monoclinic V3NaF7 in C2
functional: ML-r2SCAN+U shifted to the HSE06 gap
589 nm refractive index: 1.6

monoclinic Al2BeMgSi2N6 in P21
functional: ML-r2SCAN shifted to the HSE06 gap
589 nm refractive index: 2.0

triclinic Ca10H4Br4S2 in P-1
functional: ML-r2SCAN+rVV10 shifted to the HSE06 gap
589 nm refractive index: 2.4

C12H30IKN6O6 in R-3
functional: ML-r2SCAN+rVV10 shifted to the HSE06 gap
589 nm refractive index: 1.7

trigonal LuPbKI6 in P-31c
functional: ML-r2SCAN shifted to the HSE06 gap+SOC
589 nm refractive index: 2.2

RbGaUO2(PO4)2 in Pma2
functional: ML-r2SCAN shifted to the HSE06 gap
589 nm refractive index: 1.7

LiP2 in P21/c
functional: an ML model of an independent-particle absorption spectrum (r2SCAN, shifted to HSE06's gap)
589 nm refractive index: 3.1

tetragonal Y3SrO4Br3 in I4mm
functional: ML-r2SCAN+rVV10 shifted to the HSE06 gap
589 nm refractive index: 1.9